Estimates, from a fitted model

Columns: ML-estimated fundamental gap [eV]; ML-estimated formation enthalpy [eV/atom]; ML-estimated atomic volume Ω [Å³]; ML-estimated thermal expansion coefficient [10⁻⁶/K]
CaCl₄Rb₂: 7.7, -2.51, 33.0, 30.8
LaCo₀.₉₆Ni₀.₀₄O₃: 0.44, -2.57, 11.15, 11.4
NiP4Rh2Se6S4: 1.2, -0.38, 21.4, 12.9
Fe2BN0.05P2.95O12: 3.4, -2.28, 11.54, 7.4
CaMn0.8GeCr0.2: 0.48, -0.51, 21.1, 15.4
InSb₀.₉₄As₀.₀₆: 0.16, -0.16, 33.8, 5.2
EuGdCu₀.₂Ag₀.₈Se₃: 1.7, -1.69, 25.2, 13.0
Ce₃Mo₄Ni₃O₂₃Yb₄: 1.4, -2.78, 11.96, 9.7